# ML estimates for possibly hypothetical materials

[ML-r2SCAN+rVV10 shifted to the HSE06 gap] Ac1 Cl1 I2 (#63): birefringence at 589 nm = 0.10
[ML-r2SCAN shifted to the HSE06 gap] KLiZnO2 (C2/m): birefringence at 589 nm = 0.05